Within ML-r2SCAN, the (0 1 0) facet of F₃Al₁₀Si₂ (space group #25) is found to have a WF of 4.20 eV.

Within ML-r2SCAN+rVV10, the neutral S vacancy (V_S) in CdAg₂SiTe₂S₂ (space group #42) (S-rich limit) is found to have an energy of formation of 2.23 eV.

Within ML-r2SCAN+rVV10, Sn₃Te₃O (space group #11) is found to have a predicted bandgap energy of 0.00 eV.

Within ML-r2SCAN+rVV10, Cs3SnTe3 (space group C2/c) is found to have a G-modulus of 6.7 GPa.

Within ML-r2SCAN+rVV10, Ru (0001) on a berlinite-structured GaPO₄ (01−12) substrate (remark: this method failed a lab check) is found to have an ideal work of separation of 1.44 J/m².

Ga₃Ta₂ (space group #63) was studied in ML-r2SCAN, where its orientation-averaged linear expansion coefficient α(300 K) equals 9.7 ppm/K.

Substitutional Ag on the Ge site (Ag_Ge) in Sb₂GeTe₄ (space group #12) was studied in an ML model of the study of a defect (r2SCAN+rVV10, against HSE06's band edges) (remark: further charges may be stable), where its defect formation enthalpy at mid-gap EF under the growth conditions most favourable to the defect equals -0.22 eV.

Within ML-r2SCAN, the V impurity in Al at T = 600 K is found to have a GB segregation free energy of -0.22 eV.

the junction between AlAs and In₀.₄₃₇₅Al₀.₅₆₂₅As, pseudomorphic on InP(001) was studied in ML-HSE06 with spin–orbit coupling (remark: this method failed a lab check), where its conduction-band edge of In₀.₄₃₇₅Al₀.₅₆₂₅As above that of AlAs equals -0.01 eV.

Within an ML model of a dielectric-dependent hybrid with spin–orbit coupling, β-Al1.5Ga0.5O3/β-Al1.25In0.25Ga0.5O3 on β-Al1.5In0.5O3(010) (remark: this method failed a lab check) is found to have a conduction-band edge of β-Al₁.₂₅In₀.₂₅Ga₀.₅O₃ above that of β-Al₁.₅Ga₀.₅O₃ of -0.76 eV.

Within ML-r2SCAN+U+rVV10, Al₂FeCl₈ (space group #12) is found to have a hole eff. mass of 25.3 m₀.

P migration by the vacancy mechanism in AlGa3As3P (space group Cm) (charge: -3, path: the easiest) was studied in ML-r2SCAN on a learned potential's paths, where its activation barrier for hopping equals 2.04 eV.

an amorphous SiO₂/HfO₂ stack with an oxide layer whose cations are 50% tin and 50% scandium was studied in ML-r2SCAN (remark: a learned potential made the glass; this method failed a lab check; the HfO2 is largely crystalline), where its Vth shift equals -0.101 V.

Within ML-r2SCAN, the (0 1 0) facet of AlMg₃SbSe₃ (space group #26) is found to have an ionization energy of 5.24 eV.

a-Se-Te-Ge (25 at.% Te and 23 at.% Ge, balance Se) was studied in ML-r2SCAN (remark: a learned potential made the glass), where its static k value equals 11.7.

Within ML-r2SCAN and r2SCAN+rVV10, AuLaCdTeSe₂ (space group #63) is found to have a low-frequency dielectric constant of 16.8.